Estimated by a model fitted to DFT

Calculations on Fd-3m LaRh2(111) grown on P63/mmc Tl(10-11) with ML-r2SCAN+rVV10 yield a work of interfacial separation of 1.97 J/m2.

Calculations on Pnma MoO3(100) on P4/nmm WO3(001) with ML-r2SCAN+rVV10 yield a work of interfacial separation of 0.33 J/m2.

Calculations on P6/mmm LaZn5(11-21) grown on Pbcn W2C(010) with ML-r2SCAN+rVV10 yield a work of interfacial separation of 3.65 J/m2.

With ML-r2SCAN+rVV10, we obtain for TiAl(101) in contact with TiC(110) (remark: this method has passed no lab check, and failed one on pairs that react) a work of separation (WoS) of 4.47 J/m2.